Estimates, from a fitted model

Columns: ML-estimated band gap [eV]; ML-estimated highest phonon frequency [cm⁻¹]; ML-estimated atomic volume [Å³]
CoP1.85As0.15 0.31, 491, 13.26
Cu2ZnSn0.4Si0.6S4 2.17, 512, 18.89
Sr3BiAs0.15P2.85O12 4.00, 1086, 13.85
Sr2YInTe5 (strontium yttrium indium telluride) 1.42, 203, 33.6
orthorhombic Rb4Bi2O5 (rubidium bismuth oxide) (#52) 2.92, 569, 23.0
Ge0.52SePb0.48 0.79, 213, 26.0
Sr2CdN2 (strontium cadmium nitride) 1.31, 568, 20.2
In0.15Ga0.85Sb 0.57, 226, 29.4
Ge0.16Ca0.84S 3.11, 305, 22.8
EuN2Ge2 1.35, 634, 16.22
Ba3Se4 (barium selenide) 1.75, 199, 32.7
TiCo0.86Ni0.14O3 (titanium cobalt nickel oxide) 2.23, 720, 10.30
CdS0.95Te0.05 2.29, 294, 25.4
CrY2Br2O11 2.88, 954, 14.11
orthorhombic Mg0.98Be0.02H2 (magnesium beryllium hydride) (#62) 5.07, 1560, 9.98
LaMn0.17Ga0.83O3 (lanthanum manganese gallium oxide) 2.78, 704, 12.05
Cd0.37Zn0.63Se (cadmium zinc selenide) 2.22, 226, 24.6
PrHf6N9 (praseodymium hafnium nitride) 1.81, 767, 12.63
Al1.995Hf0.005O3 (aluminum hafnium oxide) 8.76, 775, 8.51
BaCdSiSe4 3.03, 437, 28.7
Cs3Ga0.99Sb1.01Br9 2.44, 235, 37.0
cubic Li0.05Ge0.95O (#225) 2.61, 659, 15.79
Ca2In2O5 (calcium indium oxide) 3.61, 670, 14.10
CuIn0.3Al0.7Se2 (copper indium aluminum selenide) 1.93, 375, 22.4